Surrogate-model predictions

Within ML-predicted r2SCAN+rVV10, Pm-3m TbHg(100) on Fm-3m KF(100) (remark: this method failed a lab check: work of separation) is found to have a work of separation per unit area of 0.82 J/m2. Within ML-predicted r2SCAN+rVV10, orthorhombic ScAlN2(010) [wurtzite (10-10)] on orthorhombic perovskite BaPbO3(121) is found to have a work of separation per unit area of 2.15 J/m2. Within ML-predicted r2SCAN+rVV10, α-Ti3AlC2(0001) on cubic PdCu3(100) is found to have a work of separation per unit area of 4.61 J/m2. Within ML-predicted r2SCAN+rVV10, Fm-3m Ag(100) on Fm-3m Co2MnGa(100) is found to have a work of separation per unit area of 3.31 J/m2. Within ML-predicted r2SCAN+rVV10, C2/m Nb2Se(001) on F-43m BAs(110) (remark: this method failed a lab check: work of separation) is found to have a work of separation per unit area of 1.07 J/m2. Within ML-predicted r2SCAN+rVV10, C49 HfGe2(021) on face-centered cubic Au(111) is found to have a work of separation per unit area of 2.05 J/m2. Within ML-predicted r2SCAN+rVV10, oP10-CrB4(100) on body-centered cubic Mo(110) is found to have a work of separation per unit area of 5.95 J/m2. Within ML-predicted r2SCAN+rVV10, cubic AuZn(100) on cubic SrHg(110) is found to have a work of separation per unit area of 2.04 J/m2. Within ML-predicted r2SCAN+rVV10, face-centered cubic Pb(100) on SiO2(100) (P41212) (remark: this method failed a lab check: work of separation) is found to have a work of separation per unit area of 1.44 J/m2. hexagonal Hf(10-10) on monoclinic Co2Al9(011) was studied in ML-predicted r2SCAN+rVV10, where its work of separation per unit area equals 3.77 J/m2. Within ML-predicted r2SCAN+rVV10, trigonal Ti2O(01-11) on rhombohedral Sb2Te3(0001) (remark: this method failed a lab check: work of separation) is found to have a work of separation per unit area of 1.69 J/m2. body-centered cubic Ta(110) on tetragonal Ga2AsP(112) [zincblende (110)] was studied in ML-predicted r2SCAN+rVV10 (remark: this method failed a lab check: work of separation), where its work of separation per unit area equals 2.77 J/m2.